Surrogate-model predictions

compound; space group; case; theory; result
ZnTe; F-43m; gallium replacing a zinc atom beside a chlorine atom occupying a tellurium site; ML-predicted HSE06; binding energy with the Fermi level at the conduction band's bottom 0.61 eV
InGaZnO4; P2/m; indium at an oxygen site beside an Ag_Ga substitution, an ordered alloy; estimated HSE06; stabilization energy of the pair in Ag_Ga(0) + In_O(+3) → Ag_Ga–In_O(+3) 3.94 eV
wurtzite AlN; -; nearest-neighbor pair of Mn replacing an Al atom and I substituting for N; ML-predicted HSE06; binding energy, neutral complex from neutral partners 3.62 eV
bixbyite Y2O3; -; zinc at an yttrium site beside nitrogen on the oxygen site; ML-predicted HSE06; binding energy (positive if they attract) (between neutral defects) 1.87 eV
wurtzite GaN; -; Li occupying one Ga site directly beside a single O interstitial; ML-HSE06; stabilization energy of the pair in Li_Ga(0) + O_i(+1) → Li_Ga–O_i(+1) 2.16 eV
monoclinic ZrO2; -; Li_Zr substitutional defect next to H at an interstitial site; estimated HSE06; stabilization energy of the pair in Li_Zr(-1) + H_i(+1) → Li_Zr–H_i(0) 1.03 eV
alpha-quartz GeO2; -; Nb_Ge-C_i complex; ML-predicted HSE06; pair binding energy at total charge -1 2.52 eV
MgO; Fm-3m; Ti on the Mg sublattice adjacent to Sn substituting for Mg; ML-estimated HSE06; association energy for Sn_Mg(+2) + Ti_Mg(+2) → Sn_Mg–Ti_Mg(+4) -1.73 eV
zircon, ZrSiO4; -; B_Zr-V_O pair; ML-predicted HSE06; reaction energy gain for B_Zr(-1) + v_O(0) → B_Zr–v_O(-1) 0.67 eV
monoclinic HfO2; -; Sc_Hf-Si_Hf complex; surrogate HSE06; binding energy with pair and constituents neutral 0.68 eV
wurtzite BeO; -; interstitial K next to interstitial Li; ML-HSE06; association energy for K_i(+1) + Li_i(+1) → K_i–Li_i(+2) -0.62 eV
α-quartz SiO2; -; beryllium atom occupying a silicon site paired with a phosphorus atom occupying an oxygen site; ML-HSE06; E_B (neutral) 5.3 eV
β-Si3N4; -; La replacing a Si atom next to Li on the Si site; ML-estimated HSE06; defect-pair binding energy for La_Si(0) + Li_Si(-1) → La_Si–Li_Si(-1) 2.07 eV
Hf0.5Zr0.5O2 in hafnia's polar orthorhombic form, with Hf and Zr in alternate (001) planes; -; Ge on Hf's site next to Zn on Zr's site; estimated HSE06; binding energy when E_F lies at mid-gap 0.36 eV
diamond cubic Si; -; Mn interstitial adjacent to one Pt atom in place of a host Si atom; ML-HSE06; neutral binding energy 1.57 eV
zinc-blende InP; F-43m; Al on In's site next to Ta on In's site; surrogate HSE06; binding energy with pair and constituents neutral -0.02 eV
sapphire (Al2O3); -; Al occupying one O site with the Cu_Al substitutional defect as its nearest neighbour; surrogate HSE06; pair binding energy (Al_O(+2) + Cu_Al(-1) → Al_O–Cu_Al(+1)) 4.74 eV
wurtzite ZnO; -; single O interstitial as a nearest neighbour of interstitial Li; ML-predicted HSE06; binding energy in the neutral charge state 0.26 eV
4H-SiC; -; Sc on Si's site next to interstitial H; surrogate HSE06; reaction energy gain for Sc_Si(-1) + H_i(-1) → Sc_Si–H_i(-2) -0.02 eV
diamond; -; P in place of one C atom next to interstitial H; estimated HSE06; energy lowering upon pairing, P_C(+1) + H_i(-1) → P_C–H_i(0) 1.49 eV
germanium; -; complex of interstitial C and the Ge monovacancy at nearest-neighbour separation; ML-estimated HSE06; association energy for v_Ge(-1) + C_i(+1) → v_Ge–C_i(0) 2.72 eV
β-Ga2O3; -; Mo on the Ga site beside Mo in place of one Ga atom; ML-HSE06; binding energy of the pair in charge state +4 -1.2 eV
2H-WS2; -; Mo substituting for W paired with Re replacing a W atom; estimated HSE06; pair binding energy (Mo_W(0) + Re_W(+1) → Mo_W–Re_W(+1)) -0.18 eV
zinc-blende CdTe; F-43m; nearest-neighbour pair of the Br_Te substitutional defect and the Mn_i defect; estimated HSE06; reaction energy gain for Br_Te(+1) + Mn_i(0) + e⁻ → Br_Te–Mn_i(0) 0.34 eV
hafnon, HfSiO4; -; one F atom in an interstitial position and interstitial N side by side; surrogate HSE06; E_B (neutral) 2.55 eV
cassiterite (SnO2); -; Na on Sn's site next to Ta on Sn's site; surrogate HSE06; energy lowering upon pairing, Na_Sn(-1) + Ta_Sn(+1) → Na_Sn–Ta_Sn(0) 1.13 eV
In0.5Ga0.5As, with In and Ga in alternate (001) planes (the real alloy is mostly random); -; Ca in place of one In atom paired with Si at an In site; ML-HSE06; binding energy (positive if they attract) (Ca_In(-1) + Si_In(+1) → Ca_In–Si_In(0)) 0.36 eV
tetragonal SnO; -; Te occupying one O site with an interstitial H atom as its nearest neighbour; ML-HSE06; charge-conserving binding energy for Te_O(0) + H_i(+1) → Te_O–H_i(+1) 0.2 eV
orthorhombic Si2N2O; -; nearest-neighbour pair of one N atom in an interstitial position and substitutional Ge on the Si site; surrogate HSE06; fixed-charge binding energy for Ge_Si(-2) + N_i(-3) → Ge_Si–N_i(-5) -1.82 eV